At the ML-r2SCAN level, KSrBiTeO6 (space group P21) shows an effective mass of electrons of 0.52 mₑ.

According to ML-HSE06, O4WY (space group P2_1/c) has an ε∞ of 5.34.

At the ML-r2SCAN level, Si0.57Mg0.28La0.08Al0.07O1.65 glass (remark: a learned potential made the glass) shows a formation energy per atom (ΔEf) of -3.01 eV per atom.

According to ML-RPBE, a (010) slab of AsW2Y (space group Cmcm) has a RPBE adsorption energy of N of -0.13 eV.